Values estimated by a neural network for known or invented materials (not first-principles results).

Within ML-r²SCAN, Ca2Al2SiO7 (space group P-421m) is found to have an enthalpy of formation of -3.31 eV atom⁻¹.